ML estimates for real and hypothetical materials (not simulated directly).

TiN(001) on Pb-ended PbTiO3(100) (tetragonal perovskite structure)
functional: ML-r2SCAN+rVV10 with HSE06 band edges
electron barrier: 0.48 eV

CoAl(110) on YTaO4(010) (M′-fergusonite structure)
functional: ML-r2SCAN+rVV10 with HSE06 band edges
electron barrier: 1.10 eV

Ru(0001) on MgF2(100) (rutile structure)
functional: ML-r2SCAN+rVV10 with HSE06 band edges
electron barrier: 3.03 eV

YTaO₄(1̄11)–Nb(110) interface
functional: ML-r2SCAN+rVV10 with HSE06 band edges
electron barrier: 1.44 eV

CaF₂(110)–Rh(001) interface
functional: ML-r2SCAN+rVV10 with HSE06 band edges
electron barrier: 4.57 eV

MgO(001)–Pd(111) interface
functional: ML-r2SCAN+rVV10 with HSE06 band edges
electron barrier: 4.13 eV

Si₂N₂O(110)–Pb(111) interface
functional: ML-r2SCAN+rVV10 with HSE06 band edges
electron barrier: 4.23 eV

Zr-terminated CaZrO₃(010)–Ba(110) interface
functional: ML-r2SCAN+rVV10 with HSE06 band edges
electron barrier: 0.66 eV

La₂SiO₅(100)–Au(111) interface
functional: ML-r2SCAN+rVV10 with HSE06 band edges
electron barrier: 3.83 eV

Nb(110) on Y2Si2O7(110) (thortveitite structure)
functional: ML-r2SCAN+rVV10 with HSE06 band edges
electron barrier: 1.79 eV

CaWO₄(112)–W(110) interface
functional: ML-r2SCAN+rVV10 with HSE06 band edges
electron barrier: 1.26 eV

NaTaO₃(010)–Pb(111) interface
functional: ML-r2SCAN+rVV10 with HSE06 band edges
electron barrier: 0.54 eV

brookite-structured TiO₂(001)–Zn(0001) interface
functional: ML-r2SCAN+rVV10 with HSE06 band edges
electron barrier: 0.42 eV

Sr₂TiO₄(001)–Ir(111) interface
functional: ML-r2SCAN+rVV10 with HSE06 band edges
electron barrier: 1.28 eV

Al3Sc(111) on BaO(001) (rock salt structure)
functional: ML-r2SCAN+rVV10 with HSE06 band edges
electron barrier: 0.38 eV

BeAl₂O₄(100)–Ca(111) interface
functional: ML-r2SCAN+rVV10 with HSE06 band edges
electron barrier: 3.52 eV

PbWO₄(101)–Al₃Sc(111) interface
functional: ML-r2SCAN+rVV10 with HSE06 band edges
electron barrier: 1.38 eV

YF₃(001)–Zn(0001) interface
functional: ML-r2SCAN+rVV10 with HSE06 band edges
electron barrier: 4.16 eV

La₂SiO₅(100)–K(110) interface
functional: ML-r2SCAN+rVV10 with HSE06 band edges
electron barrier: 1.52 eV

BaO(001)–Ru(0001) interface
functional: ML-r2SCAN+rVV10 with HSE06 band edges
electron barrier: 1.53 eV

CaF₂(111)–K(110) interface
functional: ML-r2SCAN+rVV10 with HSE06 band edges
electron barrier: 1.55 eV

HfGeO₄(001)–TiN(001) interface
functional: ML-r2SCAN+rVV10 with HSE06 band edges
electron barrier: 1.32 eV

rutile-structured TiO₂(100)–Hf(0001) interface
functional: ML-r2SCAN+rVV10 with HSE06 band edges
electron barrier: 0.29 eV

HfSiO₄(100)–Pd(111) interface
functional: ML-r2SCAN+rVV10 with HSE06 band edges
electron barrier: 3.30 eV

Pt(001) on Na2O(110) (antifluorite structure)
functional: ML-r2SCAN+rVV10 with HSE06 band edges
electron barrier: 1.25 eV

KCl(110)–Na(110) interface
functional: ML-r2SCAN+rVV10 with HSE06 band edges
electron barrier: 1.21 eV

La-terminated La₂SiO₅(010)–Cr(110) interface
functional: ML-r2SCAN+rVV10 with HSE06 band edges
electron barrier: 1.93 eV

LiNbO₃(112̄0)–Fe(110) interface
functional: ML-r2SCAN+rVV10 with HSE06 band edges
electron barrier: 0.94 eV

Pd(111) on MgF2(100) (rutile structure)
functional: ML-r2SCAN+rVV10 with HSE06 band edges
electron barrier: 3.25 eV

AlF₃(101̄0)–Ir(001) interface
functional: ML-r2SCAN+rVV10 with HSE06 band edges
electron barrier: 3.37 eV

Ta₂O₅(110)–Sc(0001) interface
functional: ML-r2SCAN+rVV10 with HSE06 band edges
electron barrier: 0.54 eV

Sb(0001) on CuAlO2(01−12) (delafossite structure)
functional: ML-r2SCAN+rVV10 with HSE06 band edges
electron barrier: 1.86 eV